Estimates, from a fitted model

Table. ML-estimated thermal conductivity λ [W/(m K)].
S7 Tb2 Zr2: 1.08
I2 O15 Se4: 1.27
In1 O8 Rb1 Ti3: 2.06
EuEr0.25Dy0.75O3: 3.39
As1 Cs3 Se3: 0.52
F8 K2 Lu1 Y1: 2.74
CrBr0.1Cl0.9O [Pmmn]: 8.7
Al1 Ga1 Mn1 [#47]: 11.8
Ag1 Na1 O3 Te1: 0.88
ZnSnP0.33As1.67 [#122]: 2.68
Ni2 Si1 Sr1: 36.2
Rb12 S13 Si4: 0.77